Machine-learning estimates, not calculations

1. alpha-quartz SiO2 (P3221), substitutional Ca on the Si site in the first coordination shell of an interstitial O atom: ML-HSE06 binding energy (positive if they attract) (Ca_Si(0) + O_i(0) → Ca_Si–O_i(0)) 2.58 eV
2. molybdenite (MoS2) (P63/mmc), first-neighbour pair formed by an extra S atom between lattice sites and Cl on the S sublattice: ML-predicted HSE06 binding energy evaluated at the valence band's top -0.12 eV
3. monoclinic ZrO2, K_Zr-Co_i pair: ML-predicted HSE06 complex binding energy, K_Zr(-1) + Co_i(+2) → K_Zr–Co_i(+1) 1.17 eV
4. 2H-WS2, 1NN complex of substitutional K on the W site with a single W vacancy: ML-estimated HSE06 binding energy at E_F = mid-gap 2.72 eV